Surrogate-model predictions

We ran estimated r2SCAN+rVV10 on Ca-terminated CaSnO₃(010) (orthorhombic perovskite type) covered by W(110) (remark: this method failed a lab check: a work of adhesion's change between two substrates) and found that its interfacial cleavage energy is 1.61 J/m^2.